Machine-learning estimates for possibly hypothetical materials (not first-principles results)

According to ML-r²SCAN+rVV10, Be2Cd2SnGe3N8 in R3m, no. 160 has an estimated band gap of 0.90 eV. At the ML-r2SCAN level, NiAl2Si in P-3m1, no. 164 shows a plasma frequency of 6.29 eV. According to ML-r2SCAN, Nb2Ti3Rh in R-3m, no. 166 has an energy of formation of -0.35 eV per atom. According to ML-r²SCAN with HSE06 band edges, a substitutional La impurity at the Ca site (La_Ca) in α-calcium fluoride (in the growth limit that most favours this defect) (remark: further charges may be stable) has a formation energy with Fermi level in mid gap of -2.24 eV.